Machine-learning estimates, not calculations

compound, symmetry, system, functional, remark, result
4H-SiC, -, "Ti on the C site paired with an extra, interstitial Ni atom", surrogate HSE06, -, binding energy (positive if they attract) (Ti_C(+1) + Ni_i(+1) → Ti_C–Ni_i(+2)) 0.77 eV
alpha-quartz SiO2, P3221, P at a site normally held by Si and an extra H atom between lattice sites on neighbouring sites, ML-HSE06, -, binding energy of the neutral pair 4.17 eV
bulk hexagonal BN, -, Na substituting for B beside a C_N substitution, ML-estimated HSE06, shallow levels aren't counted, ε(-1/-2) − E_V 3.8 eV
ZnS, F-43m, "Cu_i^+2, zinc-blende", ML-r2SCAN, -, migration barrier 0.56 eV
bixbyite In2O3, Ia-3, single W atom replacing In and a single Sb atom replacing In on neighbouring sites, ML-HSE06, -, "energy lowering upon pairing, Sb_In(+2) + W_In(+3) + 2 e⁻ → Sb_In–W_In(+3) -0.86 eV"
zinc-blende ZnTe, -, magnesium substituting for zinc beside a F_Te substitution, ML-predicted HSE06, -, reaction energy gain for F_Te(-1) + Mg_Zn(0) → F_Te–Mg_Zn(-1) 0.64 eV
monoclinic ZrO2, P21/c, W substituting for Zr next to a single Si atom replacing Zr, estimated HSE06, shallow levels aren't counted, transition level above valence band (-2/-3) 5.19 eV
monoclinic Ga2O3, -, 1NN complex of an extra Cu atom between lattice sites with the Li interstitial, ML-predicted HSE06, shallow levels aren't counted, transition level above valence band (+2/0) 3.66 eV
α-Al2O3, -, H_i interstitial next to a manganese interstitial, surrogate HSE06, -, fixed-charge binding energy for H_i(-1) + Mn_i(-1) → H_i–Mn_i(-2) 0.21 eV
monoclinic HfO2, -, Lu_Hf-N_O complex, ML-HSE06, -, binding energy when E_F lies at the conduction band's bottom -0.42 eV
hexagonal La2O3, -, P in place of one La atom beside Ge substituting for La, estimated HSE06, -, binding energy (positive if they attract) (Ge_La(-3) + P_La(-2) → Ge_La–P_La(-5)) 0.47 eV
HfZrO4, Pc, "Zr_O-H_i complex, an ordered alloy", ML-predicted HSE06, shallow levels aren't counted, +3/+1 charge-state transition energy above the VBM 3.4 eV
zircon (ZrSiO4), -, one S atom in place of a host O atom adjacent to a single La atom replacing Zr, ML-predicted HSE06, shallow levels aren't counted, ε(+1/-1) referenced to the valence band edge 2.03 eV
bixbyite Y2O3, -, chlorine interstitial beside a silver atom occupying an yttrium site, ML-estimated HSE06, shallow levels aren't counted, "-1/-2 level, VBM-referenced 2.76 eV"
BAs, F-43m, "0 state of Pt on interstitial sites, zinc-blende", surrogate r2SCAN, -, migration energy 1.18 eV
InGaZnO4, P2/m, "B_Zn-Sc_In complex, an ordered alloy", ML-HSE06, -, E_B (neutral) 0.07 eV
tetragonal hafnium(IV) silicate, "I4_1/amd, No. 141", complex of a vanadium interstitial defect and In replacing Si, ML-predicted HSE06, -, "binding energy E_b (neutral pair from neutral constituents, isolated defects minus complex) 5.15 eV"
wurtzite AlN, -, As on N's site next to Ta on Al's site, ML-predicted HSE06, -, fixed-charge binding energy (q = +2) 0.42 eV
rutile SnO2, -, nearest-neighbor pair of a Co_i interstitial and a sodium atom occupying a tin site, surrogate HSE06, -, complex binding energy for total charge 0 3.45 eV
sinoite (Si2N2O), -, Cl on O's site next to Sn on Si's site, surrogate HSE06, shallow levels aren't counted, -1/-3 level relative to the VBM 5.99 eV
cubic GaP, -, 1NN complex of one Li atom in place of a host Ga atom with the La_Ga substitutional defect, surrogate HSE06, -, binding energy (attraction positive) for La_Ga(0) + Li_Ga(-2) → La_Ga–Li_Ga(-2) 0.15 eV
CdTe, -, "Zr_int carrying total charge +4, zinc-blende", estimated r2SCAN, -, migration barrier 1.45 eV
silicon, -, nearest-neighbor pair of interstitial iron and palladium at a silicon site, ML-HSE06, -, binding energy (attraction positive) for Pd_Si(0) + Fe_i(+1) → Pd_Si–Fe_i(+1) 0.71 eV
diamond-cubic Ge, Fd-3m, nearest-neighbor pair of Si in place of one Ge atom and a K atom occupying a Ge site, ML-predicted HSE06, shallow levels aren't counted, +1/0 thermodynamic level below the CBM 0.54 eV
ZB GaAs, -, one Hf atom in place of a host Ga atom and the O_As substitutional defect side by side, ML-HSE06, shallow levels aren't counted, (+2/0) level measured from the valence band maximum 0.43 eV
wurtzite gallium nitride, P63mc, pair made of a Be-for-Ga substitution and vanadium at an interstitial site, ML-estimated HSE06, shallow levels aren't counted, E(1+/2+) - E_VBM 2.05 eV
MgO, -, "Cr_i, q = +2, rock-salt", ML-r2SCAN, -, energy barrier for diffusion (excluding formation) 0.7 eV
zinc-blende SiGe, F-43m, "Ni_i defect next to Fe at an interstitial site, an ordered alloy", estimated HSE06, shallow levels aren't counted, ε(+1/0) referenced to the valence band edge 0.5 eV
tetragonal SrTiO3, -, boron substituting for strontium next to beryllium substituting for titanium, estimated HSE06, shallow levels aren't counted, transition level above valence band (-1/-3) 3.26 eV
bulk 2H-WS2, -, complex of Ti substituting for W and a single N atom replacing S at nearest-neighbour separation, ML-HSE06, -, equilibrium binding energy at the valence band's top 0.26 eV
cubic diamond (C), -, Au_C substitutional defect as a nearest neighbour of Be substituting for C, ML-estimated HSE06, -, binding energy of the pair in charge state -3 0.35 eV
zinc-blende InP, F-43m, nearest-neighbor pair of Nb substituting for In and B in place of one In atom, ML-estimated HSE06, -, charge-neutral pair binding energy 0.07 eV